H5 K3 Pt1 [P4/mbm] was studied in ML-r2SCAN, where its modulus of elasticity in tension equals 25 GPa.

Within ML-LDA, Y2Sc3TiGaW [C2/m] is found to have a modulus of elasticity in tension of 86 GPa.